Estimates for ideal, clean interfaces

estimated r²SCAN+rVV10 run on RuO2(110) (P4_2/mnm) grown on ZrRu(110) (Pm-3m) finished: ideal work of separation (W_sep) = 4.4 J/m2
estimated r²SCAN+rVV10 run on Fd-3m LaRh2(111) on Pn-3m Cu2O(111) (remark: this method failed a lab check: work of separation) finished: ideal work of separation (W_sep) = 2.3 J/m2
estimated r²SCAN+rVV10 run on CoAl(110) on CaZrO3(001) (orthorhombic perovskite structure) (remark: this method failed a lab check: a work of adhesion's change between two substrates) finished: separation work = 1.4 J/m2
estimated r²SCAN+rVV10 run on RuAl(100) (Pm-3m) grown on BiTi8O7(010) (Cmmm) finished: ideal work of separation (W_sep) = 4.4 J/m2
estimated r²SCAN+rVV10 run on Li(110)/rock salt-structured ScN(001) stack (remark: this method failed its lab check) finished: separation work = 1.1 J/m2
estimated r²SCAN+rVV10 run on Hf2N2S(01-11) (P-3m1) grown on CdS(11-20) (P6_3mc) finished: ideal work of separation (W_sep) = 0.4 J/m2
estimated r²SCAN+rVV10 run on LaFeO3(110) (Pnma) grown on Ta2O5(100) (C2/c) finished: ideal work of separation (W_sep) = 1.9 J/m2
estimated r²SCAN+rVV10 run on La4Ti3O12(0001) (R-3) grown on La2Pd2O5(110) (P4_2/m) finished: ideal work of separation (W_sep) = 1.7 J/m2
estimated r²SCAN+rVV10 run on Mg(10-11) (P6_3/mmc) grown on TlAgTe(101) (Pnma) (remark: this method failed a lab check: work of separation) finished: ideal work of separation (W_sep) = 0.9 J/m2
estimated r²SCAN+rVV10 run on Pm-3n Mo3Si(100) on I4/mmm Na2HgO2(001) (remark: this method failed a lab check: work of separation) finished: ideal work of separation (W_sep) = 2 J/m2
estimated r²SCAN+rVV10 run on NiAs(10-10) (P6_3/mmc) grown on Fe2B(001) (I4/mcm) finished: ideal work of separation (W_sep) = 2.9 J/m2
estimated r²SCAN+rVV10 run on Cd(0001)/aluminium diboride-structured MgB2(10−11) stack (remark: this method has passed no lab check, and failed one on pairs that react) finished: separation work = 1.2 J/m2
estimated r²SCAN+rVV10 run on P-3m1 Ta2C(0001) on Fd-3m LaRh2(111) finished: ideal work of separation (W_sep) = 3.5 J/m2
estimated r²SCAN+rVV10 run on P63/mmc Pm(0001) on R-3m Pt2Te3(0001) finished: ideal work of separation (W_sep) = 2 J/m2
estimated r²SCAN+rVV10 run on HfMo2(110) (Fd-3m) grown on HfO2(010) (Pbca) (remark: this method failed a lab check: work of separation) finished: ideal work of separation (W_sep) = 2.7 J/m2
estimated r²SCAN+rVV10 run on CoAl(110)/CuAl2-structured Ni2B(101) stack (remark: this method has passed no lab check, and failed one on pairs that react) finished: separation work = 4.2 J/m2
estimated r²SCAN+rVV10 run on PdTe2(0001) (P-3m1) grown on Ga2Te5(100) (I4/m) (remark: this method failed a lab check: work of separation) finished: ideal work of separation (W_sep) = 0.3 J/m2
estimated r²SCAN+rVV10 run on P63/mmc NiSb(0001) on C2/c LaNbO4(110) (remark: this method failed a lab check: work of separation) finished: ideal work of separation (W_sep) = 1.3 J/m2
estimated r²SCAN+rVV10 run on Ni(100) (Fm-3m) grown on AgCu2PS4(010) (Pmn2_1) (remark: this method failed a lab check: work of separation) finished: ideal work of separation (W_sep) = 2.4 J/m2
estimated r²SCAN+rVV10 run on Sr(001)/rock salt-structured NbN(001) stack (remark: this method has passed no lab check, and failed one on pairs that react) finished: separation work = 1.2 J/m2
estimated r²SCAN+rVV10 run on ZrGeTe4(010) (Cmc2_1) grown on MgGeP2(100) (I-42d) finished: ideal work of separation (W_sep) = 0.4 J/m2
estimated r²SCAN+rVV10 run on CoSi2(111) (Fm-3m) grown on AuZn(111) (Pm-3m) finished: ideal work of separation (W_sep) = 2.2 J/m2
estimated r²SCAN+rVV10 run on Zn(0001)/TiO2(110) (brookite type) stack (remark: this method failed a lab check: a work of adhesion's change between two substrates) finished: separation work = 0.5 J/m2
estimated r²SCAN+rVV10 run on R3m Ga3PO7(11-20) on P63mc BeO(11-20) finished: ideal work of separation (W_sep) = 1.7 J/m2